Predictions of a model fitted to DFT for real and hypothetical materials (not simulated directly):

[ML-r2SCAN+rVV10] Cr (110)/ML InSe contact: unrelaxed work of separation = 4.02 J/m²
[ML-r²SCAN] Cs4WO5 [I4, #79]: static dielectric constant = 11.6
[ML-r2SCAN+rVV10] amorphous La77Zn23 oxide (remark: a learned potential made the glass): density = 6.16 g/cm³
[ML-RPBE] FeCo3O2 [Fmm2, #42], (131) facet: adsorption energy of OH by RPBE = -0.28 eV
[ML-r2SCAN+rVV10] Sb (0001) coating on orthorhombic perovskite-type LaScO3 (010) (remark: this method failed a lab check): work of separation = 0.79 J/m²
[ML-r2SCAN+rVV10] Ca3BiN (110) covered by tetragonal PbTiO3 (100) (remark: this method failed a lab check): work of separation = 1.65 J/m²
[ML-HSE06 with spin–orbit coupling] interface of In0.25Ga0.75N with In0.125Al0.375Ga0.5N on a (10−10) GaN substrate (remark: this method failed a lab check): electron barrier from the first layer into the second = 0.64 eV
[ML-r2SCAN+rVV10 with HSE06 band edges] BaLaAuTeSe2 [Cmcm, #63], tellurium-site fluorine, at the defect's most favorable μ limit (remark: further charges may be stable): formation energy with Fermi level in mid gap = 2.09 eV
[ML-r2SCAN+rVV10] NiAl(110) on W-ended W2B(001) (CuAl2 structure) (remark: this method failed a lab check): work of separation = 4.43 J/m²
[ML-r2SCAN+rVV10 with HSE06 band edges] Ag2ZnSnS4 (001)/SrTa2O6 (001) heterojunction: valence offset (film less substrate) = 2.67 eV
[ML-r2SCAN+U+rVV10] Ni3Ge2O5(OH)4 [P31m, #157]: hole mass = 3.5 m_e
[ML-HSE] CdTh2O5 [Cmcm, #63]: static dielectric constant = 15.1